Machine-learning estimates, not calculations

[ML-HSE] ferroelectric orthorhombic HfO2, Al(Hf)–K(i) center (remark: shallow levels aren't counted): (0/-2) thermodynamic transition level above the valence band edge = 5.92 eV
[surrogate r²SCAN] SiC (space group F-43m), diffusion of interstitial titanium, 3C, q = +2: migration barrier = 2.58 eV
[surrogate HSE] sapphire (Al2O3), Ba(Al)–Ba(Al) center (remark: shallow levels aren't counted): (+1/0) thermodynamic transition level below the conduction band edge = 6.82 eV